Surrogate-model predictions

## KPrTe2(10-14) covered by Li2PdO2(001)
surrogate r2SCAN+rVV10 results
interfacial work of separation: 0.54 J m⁻²

## MgGeN2(010) covered by CdP2(110)
surrogate r2SCAN+rVV10 results
interfacial work of separation: 0.8 J m⁻²